ML estimates for real and hypothetical materials

We ran ML-DFT (r2SCAN) on trigonal Te4RhPb2Au in P3m1, No. 156 and found that its ω_p,min is 2.14 eV.